Surrogate-model predictions:

[ML-DFT-r2SCAN] YRhAg2 (Cmcm): lowest bare plasma energy over all polarisations = 3.17 eV
[ML-DFT-r2SCAN] CCo2PSc (Cmcm, No. 63): lowest bare plasma energy over all polarisations = 2.53 eV
[ML-DFT-r2SCAN] ordered HfGa0.5Al1.5 (R-3m, No. 166): lowest bare plasma energy over all polarisations = 2.13 eV
[ML-DFT-r2SCAN] Ba2Au4In3Ta (P-4m2): lowest bare plasma energy over all polarisations = 2.04 eV
[ML-DFT-r2SCAN] InIrPdPt (I-4m2, No. 119): lowest bare plasma energy over all polarisations = 3.50 eV
[ML-DFT-r2SCAN] In7Li2Pd (P-4m2, No. 115): lowest bare plasma energy over all polarisations = 5.05 eV
[ML-DFT-r2SCAN] CrPd6Y4Zn3 (P-3m1, No. 164): lowest bare plasma energy over all polarisations = 2.76 eV
[ML-DFT-r2SCAN] CaFeSb2 (P4/nmm, No. 129): lowest bare plasma energy over all polarisations = 0.64 eV